About these data: all values are estimated by a machine-learned model of the named method and are neither calculated nor measured. Some random noise has been added.

Estimated r²SCAN puts the interface segregation energy for the ScGe/SiGe(001) heterointerface hosting Sn at a site normally held by Si (remark: an idealized interface) at about -0.3 eV.
For the segregation energy (final minus initial energy as the dopant leaves the semiconductor interior for the best interface site) of the Ti interstitial at the interface of Sn (white tin) on SiGe(110) (remark: an idealized interface), estimated r²SCAN yields about -0.9 eV.
The segregation energy (minimum dopant energy over interface sites minus its energy within the semiconductor) for one Mo atom in an interstitial position at the interface of Si(001) with an overlayer of Ca5Ge3 (relaxed from COD 1525750) (remark: an idealized interface), according to estimated r²SCAN, is -1.6 eV.
If you need the segregation energy for the In-on-Si substitution at the Si(001) face beneath a layer of amorphous La0.8Si0.2O1.6 (remark: an idealized interface; a learned potential made the glass), estimated r²SCAN gives -0.5 eV.
Within estimated r²SCAN, the segregation energy per dopant atom for the Bi-on-Si substitution at the buried interface of WC-covered Si(001) (remark: an idealized interface) comes to about -0.8 eV.
For the F_i defect at the plane of contact between ReSi (relaxed from COD 4124670) and Si(111) (remark: an idealized interface), the dopant segregation energy at the estimated r²SCAN level of theory is -1.9 eV.
